Output of a DFT surrogate (not simulated directly).

Within ML-r2SCAN on a learned potential's paths, aluminum diffusing interstitially in hexagonal Al$_3$Pd$_2$Yb (space group P6/mmm) (path: the easiest) is found to have a migration barrier of 0.81 eV.

Strontium diffusing interstitially in tetragonal SrS (space group P4$_2$/m) (ion charge: 2, path: the easiest) was studied in ML-r2SCAN on a learned potential's paths, where its migration barrier equals 0.61 eV.

Within ML-r2SCAN on a learned potential's paths, Va$_{Ni}$ migration in orthorhombic AlNi$_3$Ca$_3$ (space group Cmcm) (path: the easiest) is found to have a migration barrier of 1.09 eV.

Zn migration by the vacancy mechanism in ZnBePN3 (space group Pna21) (charge: 2, path: the easiest) was studied in ML-r2SCAN on a learned potential's paths, where its migration barrier equals 1.05 eV.

Va$_{B}$ migration in orthorhombic Ti$_3$B$_4$ (space group Immm) (path: the easiest) was studied in ML-r2SCAN on a learned potential's paths, where its migration barrier equals 1.71 eV.

Va$_{Sr}$ migration in trigonal Ru$_2$SrO$_6$ (space group P-31m) (ion charge: 2, path: the easiest) was studied in ML-r2SCAN on a learned potential's paths, where its migration barrier equals 2.24 eV.

Barium diffusing interstitially in triclinic Ga$_2$Ba$_3$O$_6$ (space group P1) (ion charge: 2, path: the easiest) was studied in ML-r2SCAN on a learned potential's paths, where its migration barrier equals 0.51 eV.

Within ML-r2SCAN on a learned potential's paths, O migration by the vacancy mechanism in CuOsO4 (space group P2/c) (charge: -2, path: the easiest) is found to have a migration barrier of 0.92 eV.

Germanium diffusing interstitially in monoclinic Al$_2$Ba$_3$Ge$_4$ (space group C2/m) (path: the easiest) was studied in ML-r2SCAN on a learned potential's paths, where its migration barrier equals 0.51 eV.

Within ML-r2SCAN on a learned potential's paths, titanium diffusing interstitially in hexagonal In$_3$TiZr$_5$ (space group P6$_3$/mcm) (path: the easiest) is found to have a migration barrier of 0.45 eV.

Calcium diffusing interstitially in orthorhombic Nb$_2$CaO$_6$ (space group Pnma) (ion charge: 2, path: the easiest) was studied in ML-HSE06 on a learned potential's paths, where its migration barrier equals 3.37 eV.

Within ML-HSE06 on a learned potential's paths, Cu migration by the interstitial mechanism in CuCdAlS3 (space group C222) (charge: 1, path: the easiest) is found to have a migration barrier of 0.15 eV.